Machine-learning estimates for materials that may not exist (not first-principles results).

ML-r2SCAN+rVV10 run on Ca5In2Sb6 (space group I4/m) (remark: without LO-TO splitting) finished: highest-frequency Γ mode without LO–TO splitting = 210 1/cm
ML-HSE06 hybrid DFT run on LiSr2AgO4 (space group R-3m) finished: estimated band gap E_g = 2.37 eV
an ML model of a dielectric-dependent hybrid + spin-orbit coupling run on PbZrxSn1−xO3 (x = 0.75)/SrSnO3 heterojunction grown on Ba0.5Sr0.5HfO3(001) (remark: this method failed a lab check) finished: E_v(PbZr0.75Sn0.25O3) - E_v(SrSnO3) = 1.21 eV
ML-HSE06 + spin-orbit coupling run on InxGa1−xSb (x = 0.3125)/AlAs1−xSbx (x = 0.9375) heterojunction grown on In0.375Al0.625Sb(110) (remark: this method failed a lab check) finished: E_v(In0.3125Ga0.6875Sb) - E_v(AlAs0.0625Sb0.9375) = 0.43 eV
ML-r2SCAN meta-GGA run on LaCoPdP2 (space group P4/nmm) finished: estimated band gap E_g = 0.00 eV
ML-r2SCAN meta-GGA run on Y3P (100) surface (space group Pnma) finished: work function φ = 3.02 eV
ML-r2SCAN meta-GGA run on Rb2GeS3 (010) surface (space group C2/m) finished: ionisation energy = 4.59 eV
ML-r2SCAN meta-GGA run on perovskite BaHfS3 (001) surface, from the bulk band edges finished: ionisation energy = 6.27 eV
ML-r2SCAN meta-GGA run on amorphous Hf28.6Al8.3Ca2.8O36.2N24.1 (remark: a learned potential made the glass) finished: ε(0) = 20.0
ML-HSE06 + spin-orbit coupling run on Al0.0625Ga0.9375As0.0625Sb0.9375/In0.75Al0.25As0.5Sb0.5 heterojunction grown on InP(001) (remark: this method failed a lab check) finished: E_v(Al0.0625Ga0.9375As0.0625Sb0.9375) - E_v(In0.75Al0.25As0.5Sb0.5) = 0.26 eV
ML-r2SCAN with hybrid band edges run on Tb2O3/ML MoS2 interface (remark: a learned potential made the glass; this method failed a lab check; 4f levels left out) finished: conduction band offset (Tb2O3 relative to MoS2) = 3.25 eV
ML-HSE06 hybrid DFT run on CrFe2MoO9 (space group P2_1) finished: estimated band gap E_g = 3.20 eV
ML-r2SCAN meta-GGA run on Zr5Mn6Ge12C3 (10-11) surface (space group R-3m) finished: work function φ = 4.42 eV
ML-r2SCAN+rVV10 run on Rb2CuNbTe2Se2 (space group Fdd2) finished: shear modulus G = 8.0 GPa
ML-r2SCAN with HSE06 band edges run on Cu6SnWSe8 (space group F-43m), As(Se) defect, at the allowed chemical potentials that minimize its formation energy (remark: further charges may be stable) finished: defect formation enthalpy with the Fermi energy at midgap = 0.75 eV
ML-DD-RSH-CAM run on SrMg5As4 (space group P-3m1), Mg(i) defect (remark: further charges may be stable) finished: (+/0) donor level above the valence band = 1.61 eV
ML-r2SCAN meta-GGA run on ScZr2Cu (space group I4/mmm) finished: Drude plasma frequency = 3.10 eV
ML-r2SCAN+rVV10 with HSE06 band edges run on P63/mmc NbSe2(0001) on R-3m Ge4As2Te7(0001) (remark: this method failed a lab check) finished: n-type Schottky barrier height = 0.40 eV
ML-r2SCAN meta-GGA run on TbY8Lu12CuTe32 (space group R-3c) finished: bulk modulus = 37.9 GPa
ML-r2SCAN meta-GGA run on cadmium in nickel at 800 K finished: Gibbs free energy of grain boundary segregation = -0.72 eV
ML-r2SCAN meta-GGA run on Hf2MgGe2 (310) surface (space group P4/mbm) finished: work function φ = 4.02 eV
ML-r2SCAN+rVV10 run on CdZnS2 (space group P-4m2), Va(Cd)^{0} defect, Cd-rich conditions finished: defect formation enthalpy ΔH_f = 4.21 eV
ML-r2SCAN+rVV10 with HSE06 band edges run on ML PtS2 in contact with Ru(10-10) (remark: this method failed a lab check) finished: n-type Schottky barrier height = 1.60 eV
ML-r2SCAN meta-GGA run on amorphous Hf18.3Ge8.8Si3.4Sc3.4O66.1 (remark: a learned potential made the glass) finished: ε(0) = 13.6
ML-r2SCAN with HSE06 band edges run on Ba2MgAl2P4 (space group C2/m), Mg(Al) defect, at the allowed chemical potentials that minimize its formation energy (remark: further charges may be stable) finished: defect formation enthalpy with the Fermi energy at midgap = 0.16 eV
ML-r2SCAN+rVV10 run on Cs2C2Cl (111) surface (space group C2/m) finished: specific surface energy = 0.22 J m-2
ML-r2SCAN+rVV10 run on CsNb6I11 (space group P6_322) (remark: without LO-TO splitting) finished: highest-frequency Γ mode without LO–TO splitting = 253 1/cm
ML-r2SCAN+rVV10 with HSE06 band edges run on ML phosphorene in contact with ZrSiS (remark: this method failed a lab check) finished: n-type Schottky barrier height = 0.85 eV
ML-r2SCAN+rVV10 run on amorphous Ge21Mg12Se67 (remark: a learned potential made the glass) finished: formation energy E_f = -0.36 eV atom⁻¹
ML-HSE06 + spin-orbit coupling run on Hg0.125Zn0.5625Cd0.3125Se0.4375Te0.5625/Hg0.5Zn0.0625Cd0.4375Te heterojunction grown on CdTe(001) (remark: this method failed a lab check) finished: E_v(Hg0.125Zn0.5625Cd0.3125Se0.4375Te0.5625) - E_v(Hg0.5Zn0.0625Cd0.4375Te) = -0.17 eV
ML-r2SCAN with HSE06 band edges run on Mn5Si3 in contact with SiGe(110) (remark: this method failed a lab check) finished: n-type Schottky barrier height = 0.62 eV
ML-DFT (PBEsol) run on Hf3Mo2As3Au (space group P21/m), (100) surface finished: specific surface energy = 1.30 J m-2